Approximate values: calculated results with some random noise added.

For interstitial cobalt diffusion in β-Ga₂O₃ (C2/m, q=+1, unpaired electrons: 2), the approximate r²SCAN migration energy along [0 1 0] is 0.17 eV.
Result for the vacancy–hydrogen complex (V(O)–Hᵢ) in monoclinic HfO₂ (P2₁/c), approximate HSE level, metastable E(+3/+2) - E_VBM: 3.33 eV.
For a system consisting of Si incorporated on Ga or In sites at the In₀.₅Ga₀.₅P/GaAs(001) heterojunction interface (at a coverage of 1.56 × 10¹⁴ atoms cm⁻²), the approximate HSE energy with respect to the main interfacial site when replacing gallium in the first atomic layer of In₀.₅Ga₀.₅P is about 0.0 eV.
With approximate r²SCAN, the Gibbs free energy of grain boundary segregation for the Al(Sb) alloy at 400 K is about -0.73 eV.
In the case of an interstitial F atom at the Si₀.₅Ge₀.₅-on-Si(111) interface (at a coverage of 1.95 × 10¹⁴ atoms cm⁻²) (remark: the alloy is an ordered stand-in), the solute partitioning energy from silicon into Si₀.₅Ge₀.₅ from approximate r²SCAN is about 0.1 eV.
In this work, the E_bind for In(Hf)′ + La(Hf)′ → (In(Hf)-La(Hf))′′ (energy cost of separating the pair) for the indium–lanthanum complex (In(Hf)–La(Hf)) in monoclinic HfO₂ (P2₁/c) at the approximate HSE level is 0.04 eV.
For a system consisting of Sn for Si in the film (site 7, with 7 Ti and 1 Si as neighbours) at a contact of amorphous Ti0.50Si0.50 on Si, sample 15, the approximate HSE06 + SOC change in electron barrier height (ΔΦB,n) is about -0.12 eV.
The Schottky barrier height for electrons for an IrSn contact to BeTe(001) (remark: this method failed its lab check), according to approximate r2SCAN with HSE06 band edges, is 1.5 eV.
